Estimates only: a machine-learned model predicted what each named method would give, and no value below is a calculation or measurement. Some random noise has been added.

Note on the Sb(0001)-on-X1 oxyorthosilicate-type La2SiO5(100) interface carrying C at 0.33 monolayer coverage (remark: not checked against measurements): relaxed separation energy per unit area with ML-r2SCAN is about 0.2 J/m².
For the Ru(0001)-on-ZrC(110) (rock salt structure) interface carrying 10.4 atoms/nm² of H (remark: this method has passed no lab check, and failed one on pairs that react), the interfacial work of separation expected from ML-r2SCAN+rVV10 is 2.9 J/m².
When the Os(0001)/Pt-ended PtCoO2(0001) (delafossite structure) boundary decorated with 10.4 N atoms per square nanometre (remark: this method has passed no lab check, and failed one on pairs that react) is treated with ML-r2SCAN+rVV10, the work of separation after relaxation is about 4.0 J/m².
The ML-r2SCAN relaxed work of separation for the Au(111)/rutile-type IrO2(110) interface with 13.3 atoms/nm² of B (remark: not checked against measurements) is 1.4 J/m2.
For a system consisting of a layer of Ag(111) on a substrate of Mn5Si3-type Ti5Si3(10-10) with a sheet density of 8.6e14 N atoms per cm² sandwiched between them (remark: not checked against measurements), the ML-r2SCAN relaxed work of separation is 1.1 J/m².
Note that the ML-r2SCAN relaxed work of separation for a film of Ag(111) on RuO2(101) (rutile structure) with 1.2e15 B atoms per square centimetre at the interface (remark: not checked against measurements) is about 0.69 J/m2.
For reference, the ML-r2SCAN+rVV10 interfacial work of separation for CoAl(110) on TaN(10-10) (tungsten carbide structure) with 2.6 atoms of S per square nanometre where the two meet (remark: this method has passed no lab check, and failed one on pairs that react) is 0.0 J/m².
Based on ML-r2SCAN, the relaxed interfacial work of separation for the Ta(110)/rock salt-type NaCl(001) stack with a sheet density of 1.1e15 O atoms per cm² between the layers (remark: not checked against measurements) is estimated at 0.4 J/m².
The ML-r2SCAN result for the impurity-modified work of separation of an interface holding 8.5e14 atoms/cm² of Cl between Pd(111) and BeO(10-10) (wurtzite structure) (remark: not checked against measurements) is 0.03 J/m2.
The ML-r2SCAN functional places the work of adhesion (energy per area to part the interface into relaxed surfaces, leaving the impurity where the energy is lower) for the Mo(110)/Sc2O3(110) (bixbyite structure) interface after the addition of O at a coverage of 0.89 ML (remark: not checked against measurements) at 0.61 J/m2.
The relaxed interfacial work of separation that ML-r2SCAN assigns to the Pd(111)/WC-ended W2C(110) (ζ-Fe2N structure) interface with B at an areal density of 3.3 nm^-2 (remark: not checked against measurements) is 2.81 J/m2.
Applied to RuAl(110) deposited over 7.2e14 atoms/cm² of N on Al2O3(100) (β-gallia structure) (remark: not checked against measurements), ML-r2SCAN gives the relaxed work of separation as 0.2 J/m2.
